Machine-learning estimates, not calculations

[ML-predicted HSE06] α-quartz SiO2, P on the O site paired with a Te_O substitution (remark: shallow levels aren't counted): charge transition level (0/-1) below the conduction band minimum = 3.43 eV
[surrogate HSE06] quartz-type GeO2, Cd occupying one Ge site directly beside the V_O defect: binding energy associated with Cd_Ge(-1) + v_O(0) → Cd_Ge–v_O(-1) = 2.49 eV
[estimated HSE06] zinc-blende GaP (F-43m), Zr on the Ga site beside O in place of one P atom: binding energy (positive if they attract) (O_P(-1) + Zr_Ga(0) → O_P–Zr_Ga(-1)) = 1.18 eV
[ML-estimated HSE06] HfO2, Ni_Hf + V_Hf complex with charge -2, polar orthorhombic: migration barrier = 2.93 eV
[surrogate HSE06] β-Ga2O3, Ti at a site normally held by Ga as a nearest neighbour of an extra Co atom between lattice sites: binding energy (positive if they attract) (Ti_Ga(+1) + Co_i(+2) → Ti_Ga–Co_i(+3)) = -0.93 eV
[ML-HSE06] 4H-SiC (P63mc), first-neighbour pair formed by a vacancy left by a missing Si atom and a single Li interstitial: pair binding energy (v_Si(-1) + Li_i(+1) → v_Si–Li_i(0)) = 2.43 eV
[estimated HSE06] wurtzite GaN, C interstitial as a nearest neighbour of substitutional Sn on the Ga site (remark: shallow levels aren't counted): distance of the +1/0 level below the conduction band = 0.87 eV
[ML-predicted r2SCAN] Hf0.5Zr0.5O2 in hafnia's polar orthorhombic form, with Hf and Zr in alternate (001) planes, interstitial Si atom with charge -2: kinetic barrier to long-range diffusion = 1.01 eV
[ML-predicted HSE06] zinc-blende GaAs (F-43m), Cu_Ga-Li_Ga pair: binding energy (positive if they attract) (Cu_Ga(0) + Li_Ga(-1) → Cu_Ga–Li_Ga(-1)) = 0.33 eV
[estimated HSE06] bixbyite In2O3, Si_O-Ta_In pair (remark: shallow levels aren't counted): +6/+4 charge-state transition energy above the VBM = 1.29 eV
[ML-estimated HSE06] zinc-blende SiGe (F-43m), B on the Ge sublattice as a nearest neighbour of an extra Na atom between lattice sites, an ordered alloy: neutral binding energy = 1.38 eV
[ML-estimated HSE06] 2H-MoS2 (P63/mmc), complex of a vacant S site and a Mn atom at an interstitial site (remark: shallow levels aren't counted): E(+1/0) − E_VBM = 0.71 eV
[ML-predicted HSE] Si-I, defect pair of substitutional I and vanadium at an interstitial site: binding energy (positive if they attract) (Fermi level at mid-gap) = 0.68 eV
[estimated r2SCAN] Al2O3 (C2/m), vacancy-mediated silicon diffusion, θ-phase, on O's site, paired with a vacancy of O, charge 0: diffusion barrier = 3.17 eV
[estimated HSE06] zinc-blende InP, Mn_i interstitial beside a F_P substitution: fixed-charge binding energy for F_P(0) + Mn_i(0) → F_P–Mn_i(0) = 0.95 eV
[surrogate HSE06] C (Fd-3m), Be_C-Cl_i complex: binding energy of the neutral pair = 6.03 eV
[surrogate r2SCAN] ZrO2 (P42/nmc), migration of interstitial Ga, tetragonal, charge -1: migration energy = 1.19 eV
[ML-estimated HSE06] cubic BN, first-neighbour pair formed by N at a site normally held by B and an interstitial Fe atom (remark: shallow levels aren't counted): E(+2/+1) − E_VBM = 1.55 eV
[estimated HSE06] InGaZnO4 (P2/m), Cd_Ga-N_O pair, an ordered alloy (remark: shallow levels aren't counted): -1/-2 ionization level above the VBM = 2.73 eV
[ML-predicted r2SCAN] Ge (Fd-3m), interstitial Sb atom in the +2 charge state, diamond-cubic: migration barrier = 1.19 eV
[ML-predicted HSE06] β-Si3N4, Ta_Si substitution next to a Si vacancy: binding energy of the complex formed via Ta_Si(+1) + v_Si(-4) → Ta_Si–v_Si(-3) = 3.59 eV
[ML-HSE06] ZnO, diffusing B interstitials with charge -1, wurtzite: migration barrier = 1.4 eV
[surrogate HSE06] fluorite CaF2, Sn at a site normally held by Ca adjacent to one H atom in an interstitial position (remark: shallow levels aren't counted): transition level above valence band (-1/-3) = 8.89 eV
[ML-HSE06] wurtzite AlN, interstitial chromium beside titanium on the aluminum site: complex binding energy, Ti_Al(+1) + Cr_i(+3) → Ti_Al–Cr_i(+4) = -1.62 eV